## rhombohedral Al2O3(01-12)/tetragonal ZrGeO4(001) interface
ML-r²SCAN+rVV10 results
remark: this method failed a lab check
work of separation: 2.46 J/m²

## Mn3SiO8 in Pmc21
ML-r²SCAN+U results
estimated band gap: 1.47 eV

## TiAlNaO4 in Pnma, #62
ML-DFT-r2SCAN results
static dielectric constant: 17.9

## CaZn2Ti8O19 in P1
ML-DFT-r2SCAN results
bulk modulus: 160 GPa

## InAs in F-43m, #216, point defect C_{As}, under the most favorable growth conditions for the defect
ML-r²SCAN+rVV10 with HSE06 band edges results
remark: further charges may be stable
formation energy with Fermi level in mid gap: 2.68 eV

## PaNaK2Se4 in P2/m, #10
ML-r²SCAN+rVV10 results
hole mass: 1.66 m_e

## UY5As6 in C2/m, #12
ML-DFT-r2SCAN results
estimated band gap: 0.00 eV

## orthorhombic Sr3GeO(010) contacted by hexagonal WN(10-10)
ML-r²SCAN+rVV10 with HSE06 band edges results
remark: this method failed a lab check
electron barrier: 0.90 eV

## (111)-oriented NiTi4Zr surface in P4/mmm, #123
ML-DFT-r2SCAN results
work function: 3.80 eV

## TiPd5Si in P4/mmm
ML-DFT-r2SCAN results
formation energy: -0.69 eV/atom

## a-ZrWH (atomic ratio Zr:W:H = 53:26:21, ρ = 2.744 g/cm³)
ML-DFT-r2SCAN results
remark: a learned potential made the glass
static dielectric constant: 17.6

## Sc3YP4 in Cmmm, #65
ML-DFT-HSE06 results
estimated band gap: 0.00 eV

## trigonal Ba3MgNb2O9(01-11)/orthorhombic SrBi2Ta2O9(100)
ML-r²SCAN+rVV10 with HSE06 band edges results
valence offset (film less substrate): -0.03 eV

## amorphous Hf40Zr35Ti25 oxide
ML-r²SCAN with HSE06's shift results
remark: a learned potential made the glass; this method failed a lab check
estimated Tauc gap: 4.36 eV

## (114)-oriented Ga3Rh4Pr2 surface in I-4m2, #119
ML-DFT-r2SCAN results
work function: 3.83 eV

## NbAlAsO6 in P42nm, #102
ML-r²SCAN+U results
hole mass: 2.41 m_e

## a-GeSiSe (atomic ratio Ge:Si:Se = 43:24:33)
ML-DFT-HSE06 results
remark: a learned potential made the glass
estimated gap without tail states: 1.75 eV

## CoTb2SnO6 in R3
ML-r²SCAN+U results
remark: 4f levels left out
estimated band gap: 3.23 eV

## TiTa2W8 in C2/m, (001) surface
an ML model of the study of adsorption in HSE06 (starting from r²SCAN+D4's structures) results
adsorption energy of H by HSE06: -1.13 eV

## Zn3Na2F8 in P1, #1
ML-DFT-HSE06 results
estimated band gap: 6.35 eV

## (100)-oriented Cd2GeSiN4 surface in I-4, #82
ML-RPBE results
adsorption energy of H by RPBE: -1.22 eV

## Ga3AgP2Se2 in P-4m2, #115
ML-r²SCAN+rVV10 results
remark: without LO-TO splitting
highest zone-center phonon: 370 cm-1

## Ni2RhPd2 in Cmmm, #65
ML-DFT-r2SCAN results
shear modulus: 79 GPa

## ZrMgO3 in C2, #5
ML-DFT-HSE06 results
electronic permittivity: 3.57